| crystal | space group | case | functional | remark | result |
|---|---|---|---|---|---|
| Mg₄Zn₃Sb₂O₁₂(1 1 1) surface | C2/c, monoclinic | - | ML-DFT (r2SCAN) | - | ionization potential (IP) 5.80 eV |
| Bi(0001) deposited on β-silicon nitride-type Si₃N₄(0001) | - | - | ML-r2SCAN+rVV10 | this method failed a lab check | reversible work per unit area to separate the interface into two free surfaces 0.41 J/m² |
| a-Si₃₅.₂Sc₁.₉O₄₂.₈N₂₀.₂ | - | - | an ML model of a learned potential | - | mass density 2.60 g/cc |
| TiZn₃–BAs(001) interface | - | - | ML-DFT (r2SCAN) | - | interfacial energy 0.74 J/m² |
| In(101) deposited on MgF₂(101) | - | - | ML-r2SCAN+rVV10 | this method failed a lab check | reversible work per unit area to separate the interface into two free surfaces 0.32 J/m² |
| Tb₅Hf₂MgIn₅Ir₄ | P4/mmm, tetragonal | - | ML-hybrid DFT (HSE06) | 4f levels left out | estimated band gap 0.00 eV |
| amorphous Ge34Si9Te24Se33 | - | - | an ML model of a learned potential | - | mass density 4.56 g/cc |
| Ca-doped Ta at 800 K | - | - | ML-DFT (r2SCAN) | - | free energy of grain boundary segregation -1.16 eV |
| Ge₂GaN | R3m, rhombohedral | Ga–Ge antisite pair, charge: 0 | ML-DFT (r2SCAN) | - | E_f (close antisite pair) 0.21 eV |
| Mg₅Sb₂Te₂(1 0 0) surface | Cmce, orthorhombic | - | ML-r2SCAN+rVV10 | - | ionization potential (IP) 4.97 eV |
| ScCuZr₂(1 0 1) surface | Pnma, orthorhombic | - | ML-DFT (r2SCAN) | - | work function Φ 3.44 eV |
| Au3PS4 | I-42m | - | ML-hybrid DFT (HSE06) | - | electronic part of the relative permittivity (εel) 8.2 |
| InAs–In₀.₇₅Al₀.₂₅As₀.₈₇₅Sb₀.₁₂₅ heterointerface on InP(001) | - | - | ML-HSE06 + SOC | this method failed a lab check | conduction band offset Ec(second layer) − Ec(first layer) 0.35 eV |
| ordered Ba₀.₈₇₅Sr₀.₁₂₅TiO₃ | I4mm, tetragonal | neutral v_Ba, Ba-rich regime | ML-DFT (r2SCAN) | - | formation enthalpy 9.29 eV |
| amorphous Nb0.6Ti0.4O1.4N0.6 on 4H-SiC | - | - | ML-r2SCAN with hybrid band edges | a learned potential made the glass; this method failed a lab check | CBO (insulator minus the semiconductor) -0.82 eV |
| Sc₂Ru₃Al | P6₃/mmc, hexagonal | - | ML-DFT (r2SCAN) | - | formation enthalpy -0.50 eV per atom |